# Approximate values from a learned model for possibly hypothetical materials (not first-principles results)

Q: What does an ML model of the study of adsorption in HSE06 (starting from r2SCAN's structures) give for PuMo6Se8(11-20) surface in R-3?
A: The E_ads of CO (HSE06) is -1.13 eV.

Task: estimate the ML-r²SCAN result for NbSiN3 in C2/m.
Answer: effective mass (holes) 1.19 mₑ

Task: estimate the ML-r²SCAN result for the amorphous SiO2/HfO2 interface modified by an oxide layer of 75 at.% Lu and 25 at.% La on a cation basis (remark: a learned potential made the glass; this method failed a lab check; the HfO2 is largely crystalline).
Answer: ΔV_th -0.348 V

Task: estimate the ML-r²SCAN result for the (0001) surface of Y2Zr3Al in P63/mmc.
Answer: surface formation energy 1.44 J/m²

Task: estimate the ML model of a dielectric-dependent hybrid with spin–orbit coupling result for the β-Al1.5Ga0.5O3/β-Al1.25Ga0.75O3 heterojunction on β-Al1.5In0.25Ga0.25O3(001) (remark: this method failed a lab check).
Answer: conduction band offset (β-Al1.25Ga0.75O3 relative to β-Al1.5Ga0.5O3) -0.18 eV

Task: estimate the ML-r2SCAN with HSE06 band edges result for S on Lu's site in Lu2SnS5 in Imm2 (in the growth that favours it most) (remark: further charges may be stable).
Answer: defect formation energy with E_F halfway between the VBM and CBM 1.79 eV

Task: estimate the ML-r2SCAN with HSE06 band edges result for Bi_i in Bi4Si3O12 in I-43d (in the growth regime where the defect forms most readily) (remark: further charges may be stable).
Answer: defect formation energy with E_F halfway between the VBM and CBM 3.58 eV

Q: What does ML-r²SCAN give for Ti5Co2Bi9S10 in P-62m?
A: The shear elastic modulus is 19.3 GPa.